Machine-learning estimates, not calculations

Calculations on Si in place of one Be atom paired with a Co interstitial in wurtzite BeO (P63mc) with ML-estimated HSE06 (remark: shallow levels aren't counted) yield a E_C − ε(0/-1) of 2.37 eV.
With surrogate HSE06, we obtain for a nearest-neighbor pair of Ti substituting for Si and Sc at a Si site in β-Si3N4 (P63/m) (remark: shallow levels aren't counted) a transition level below conduction band (0/-1) of 5.18 eV.
Calculations on a vacancy left by a missing Ga atom adjacent to Y substituting for Ga in wurtzite GaN (P63mc) with ML-predicted HSE06 (remark: shallow levels aren't counted) yield a ε(+1/0) measured down from the conduction band edge of 2.58 eV.
Calculations on the Bi_Ge-V_Ge pair in germanium with estimated HSE06 (remark: shallow levels aren't counted) yield a ε(-1/-2) measured down from the conduction band edge of 0.33 eV.
With surrogate HSE06, we obtain for the P_Al-N_i complex in α-Al2O3 (remark: shallow levels aren't counted) a +2/+1 transition level relative to the CBM (downward) of 6.04 eV.
With ML-HSE06, we obtain for an empty Hf lattice site as a nearest neighbour of the Cr interstitial in monoclinic HfO2 (remark: shallow levels aren't counted) a -3/-4 thermodynamic level below the CBM of 0.47 eV.
Calculations on In on the Sc site paired with a S_O substitution in cubic Sc2O3 (Ia-3) with ML-HSE06 (remark: shallow levels aren't counted) yield a distance of the 0/-2 level below the conduction band of 0.41 eV.
With surrogate HSE06, we obtain for B occupying one Hf site next to Si substituting for Hf in HfZrO4 (Pc) (an ordered alloy) (remark: shallow levels aren't counted) a transition level below conduction band (0/-1) of 4.4 eV.
Calculations on a complex of F in place of one O atom and substitutional Fe on the Si sublattice in α-quartz SiO2 (P3221) with estimated HSE06 (remark: shallow levels aren't counted) yield a 0/-2 transition level relative to the CBM (downward) of 1.34 eV.
With ML-predicted HSE06, we obtain for the nearest-neighbour configuration of an interstitial Cu atom and Pt on the C sublattice in 4H-SiC (P63mc) (remark: shallow levels aren't counted) a charge transition level (+2/+1) below the conduction band minimum of 2.16 eV.
With ML-predicted HSE06, we obtain for Ge on Zr's site next to Mo on Zr's site in monoclinic ZrO2 (remark: shallow levels aren't counted) a +2/+1 transition level relative to the CBM (downward) of 2.31 eV.
With ML-HSE06, we obtain for La on Si's site next to P on Si's site in orthorhombic Si2N2O (remark: shallow levels aren't counted) a depth of the -2/-4 level below the CBM of 0.06 eV.
With ML-HSE06, we obtain for an extra Se atom between lattice sites immediately neighbouring one B atom in place of a host W atom in 2H-WSe2 (P63/mmc) (remark: shallow levels aren't counted) a E_C − ε(+1/0) of 1.45 eV.
Calculations on the Be_Ge-Ti_Ge complex in rutile GeO2 with ML-estimated HSE06 (remark: shallow levels aren't counted) yield a -1/-2 transition level relative to the CBM (downward) of 2.42 eV.
Calculations on the As_S substitutional defect next to W at a site normally held by Zn in zinc-blende ZnS (F-43m) with ML-predicted HSE06 (remark: shallow levels aren't counted) yield a transition level below conduction band (+1/0) of 1.21 eV.
With ML-predicted HSE06, we obtain for a phosphorus atom occupying a carbon site beside potassium at a carbon site in diamond (remark: shallow levels aren't counted) a charge transition level (+1/0) below the conduction band minimum of 4.46 eV.